# Learned estimates of DFT results for real and hypothetical materials

With ML-r²SCAN+rVV10 with HSE06 band edges, we obtain for ML BiOBr supported on Tl (10-10) (remark: this method failed a lab check) an n-type barrier height of -0.48 eV.
With ML-DFT-r2SCAN, we obtain for PtSn2 on Si(110) an interfacial energy σ of 0.62 J/m^2.